{"compound": "melt-quenched amorphous 56SiO2·37GeO2·7MgO", "method": "ML-r²SCAN+rVV10", "remark": "a learned potential made the glass", "Young's modulus E [GPa]": 59}
{"compound": "Zn2CaP2", "space_group": "#72", "system": "P vacancy", "method": "ML-r²SCAN+rVV10 with HSE06 band edges", "remark": "further charges may be stable", "(1+/0) thermodynamic transition level above the valence band edge [eV]": 0.8}